formula & functional & remark & mass per unit volume [g/cm^3] \\
\hline
non-crystalline Hf$_{20.5}$Y$_{11.6}$Al$_{6.6}$O$_{47.9}$N$_{13.5}$ & ML-r2SCAN+rVV10 & a learned potential made the glass & 7.43 \\
non-crystalline Hf$_{16.2}$Al$_{15.4}$La$_{5.1}$O$_{63.2}$ & ML-r2SCAN+rVV10 & a learned potential made the glass & 6.76 \\
a-FeTaInCo (atomic ratio Fe:Ta:In:Co = 33:30:19:18) & ML-DFT-r2SCAN & a learned potential made the glass & 11.41 \\
amorphous Sb33Se50Ga17 & ML-r2SCAN+rVV10 & a learned potential made the glass & 5.22 \\
amorphous Mo60La26Hf14 oxide & ML-r2SCAN+rVV10 & a learned potential made the glass & 5.82 \\
non-crystalline SbTeS (atomic ratio Sb:Te:S = 57:33:10) & ML-r2SCAN+rVV10 & a learned potential made the glass & 5.75 \\
non-crystalline Al$_{33.2}$B$_{6.8}$O$_{60}$ & ML-r2SCAN+rVV10 & a learned potential made the glass & 3.00 \\
non-crystalline Ti$_{23.3}$Sc$_{12}$O$_{64.7}$ & ML-r2SCAN+rVV10 & a learned potential made the glass & 3.92 \\
amorphous Ti73N11Zn16 & ML-DFT-r2SCAN & a learned potential made the glass & 5.04 \\
non-crystalline GeAsTe (atomic ratio Ge:As:Te = 23:23:54) & ML-r2SCAN+rVV10 & a learned potential made the glass & 5.27 \\
non-crystalline Si$_{21.6}$P$_{8.5}$Sr$_{2.6}$O$_{67.2}$ & ML-r2SCAN+rVV10 & a learned potential made the glass & 2.47 \\
amorphous Zn59B24Ge10Li7 oxide & ML-r2SCAN+rVV10 & a learned potential made the glass & 4.47 \\
amorphous Ti62Si21Al17 oxide & ML-r2SCAN+rVV10 & a learned potential made the glass & 3.37 \\
a-FeZrP (atomic ratio Fe:Zr:P = 52:35:13) & ML-DFT-r2SCAN & a learned potential made the glass & 6.89 \\
amorphous Ga46Y27Al27 oxide & ML-r2SCAN+rVV10 & a learned potential made the glass & 4.67 \\
non-crystalline Si$_{34.8}$Al$_{5.7}$O$_{22.6}$N$_{36.9}$ & ML-r2SCAN+rVV10 & a learned potential made the glass & 2.88 \\